# A fitted model's guesses for real and hypothetical materials

compound; symmetry; system; functional; remark; result
rhombohedral bismuth(III) telluride; R-3m, #166; V_Bi center, growth conditions giving the lowest defect formation energy; ML-r²SCAN+rVV10 with HSE06 band edges; further charges may be stable; formation energy at the VBM for charge state -1 1.49 eV
trigonal W3Cr8Nb; P3m1, #156; -; ML-r²SCAN; -; imaginary part of the dielectric constant due to interband transitions at 5 eV 16.2
Re7AlB16; P-6m2; -; ML-r²SCAN; -; energy change from FM to the most stable non-FM ordering -2 meV per magnetic atom
HfZr2Ga4; I4/mmm; -; ML-r²SCAN; -; reflectance at the local minimum of the reflection spectrum 43.3 %
ZrNiZnAl; P4/mmm; -; ML-r²SCAN; -; E_coh 4.29 eV atom⁻¹
orthorhombic Ce2N; Cmmm, #65; -; ML-r²SCAN; -; dielectric loss factor ε″ at 633 nm wavelength 15.3
monoclinic Rh2TlNa3O6; C2/m, #12; -; ML-r²SCAN shifted to the HSE06 gap; -; E_onset (direct absorption, α = 1/μm) 2.97 eV
tetragonal InTi2Sc3; P4/mmm, #123; -; ML-r²SCAN; -; imaginary part of the dielectric constant due to interband transitions at 0.5 eV 42.4
tetragonal NpRb2I2Cl4; I4/mmm, #139; -; ML-r²SCAN+rVV10 shifted to the HSE06 gap; -; direct optical absorption coefficient α at λ = 589 nm 0.0 per μm
Gd3In5O12; Ia-3d; -; ML-HSE; -; predicted minimum direct energy gap 3.50 eV
rhombohedral TaBi3Ba3O12; R-3m, #166; -; ML-vdW-DF-cx; -; crystal density 8.20 g/cc
cubic Rh2MgS4; Fd-3m, #227; -; ML-HSE; -; crystal density 4.55 g/cc